# Output of a DFT surrogate for known or invented materials

We ran ML-r2SCAN+U+rVV10 on CaF₆Ni (space group R3̄, #148) and found that its mean electron effective mass is 9.1 electron masses.
We ran ML-r2SCAN on Cs₂MgO₇V₂ (space group R3̄m, #166) and found that its mean electron effective mass is 7.2 electron masses.